Formula, Space group, Functional, Result
SrCl2(110)/InAs(110), -, ML-r2SCAN+rVV10 with HSE06 band edges, ΔEc (SrCl2 relative to InAs) 3.12 eV
SnLa5S4, No. 87, ML-r2SCAN+rVV10, solar absorptivity of the opaque material 57.0 %